Predictions of a model fitted to DFT for real and hypothetical materials (not calculations).

We ran ML-r2SCAN on Ca2LaAl6Zn6 in Pm, No. 6 and found that its bulk modulus is 69 GPa.

We ran ML-r2SCAN on V6IrPt in P-6m2 and found that its bulk modulus is 239 GPa.